Machine-learning estimates, not calculations

NdTe(100)/AuSn(10-11) by ML-r²SCAN+rVV10 → work of separation 1.43 J/m²
YSF(10-10)/KYS2(10-14) by ML-r²SCAN+rVV10 → work of separation 0.48 J/m²
WB2(0001)/PrB6(111) by ML-r²SCAN+rVV10 → work of separation 3.93 J/m²
V(110) on a WO3(001) substrate by ML-r²SCAN+rVV10 (remark: this method failed a lab check: a work of adhesion's change between two substrates) → work of separation 3.12 J/m²
IrSi(011)/Pt(111) by ML-r²SCAN+rVV10 → work of separation 3.67 J/m²
TiAl(101) on a V-terminated SrVO3(001) substrate by ML-r²SCAN+rVV10 (remark: this method has passed no lab check, and failed one on pairs that react) → work of separation 2.54 J/m²
HoRh(110)/SrPd2(110) by ML-r²SCAN+rVV10 → work of separation 2.61 J/m²
Ru(0001) on a ZrO2-terminated BaZrO3(001) substrate by ML-r²SCAN+rVV10 (remark: this method failed a lab check: a work of adhesion's change between two substrates) → work of separation 1.43 J/m²